Surrogate-model predictions

Pm-3m RuAl(110) on P-3m1 Zr5Te6(10-11)
functional: estimated r2SCAN+rVV10
interface separation energy: 1.9 J/m^2

Ta₂Se (001) (P4/nmm)/Rb₂CaH₄ (001) (I4/mmm)
functional: estimated r2SCAN+rVV10
remark: this method failed a lab check: work of separation
interface separation energy: 0.2 J/m^2

Ir (111)/V-terminated V₂AlC (0001) (211 MAX structure) stack
functional: estimated r2SCAN+rVV10
remark: this method has passed no lab check, and failed one on pairs that react
work of interfacial separation per unit area: 6.3 J/m^2

CdF₂ (110) (Fm3̄m)/MgSc₂S₄ (110) (Fd3̄m)
functional: estimated r2SCAN+rVV10
interface separation energy: 1.1 J/m^2

TbAs (100) (Fm3̄m)/PdAs₂ (100) (Pa3̄)
functional: estimated r2SCAN+rVV10
interface separation energy: 1.3 J/m^2

I4/mcm Ta2Ni(211) on I-42m Ag2BaGeS4(110)
functional: estimated r2SCAN+rVV10
remark: this method failed a lab check: work of separation
interface separation energy: 2.4 J/m^2

Ce (001)/Mo-terminated MoB₂ (0001) (rhombohedral MoB₂ structure) stack
functional: estimated r2SCAN+rVV10
remark: this method has passed no lab check, and failed one on pairs that react
work of interfacial separation per unit area: 3.2 J/m^2

P-3m1 Tm2O2S(0001) on P3121 AlAsO4(0001)
functional: estimated r2SCAN+rVV10
interface separation energy: 1.3 J/m^2

IrO₂ (100) (P4₂/mnm)/Ti₃AlN (100) (Pm3̄m)
functional: estimated r2SCAN+rVV10
interface separation energy: 4.7 J/m^2

I4/m Nb4N5(100) on I4/mcm Co2B(110)
functional: estimated r2SCAN+rVV10
interface separation energy: 4 J/m^2

SrGa₄ (101) (I4/mmm)/TiW (100) (Fd3̄m) [bcc (100)]
functional: estimated r2SCAN+rVV10
interface separation energy: 3.3 J/m^2

P4/mbm Hf3Si2(111) on Cmcm CaAg(010)
functional: estimated r2SCAN+rVV10
interface separation energy: 1.8 J/m^2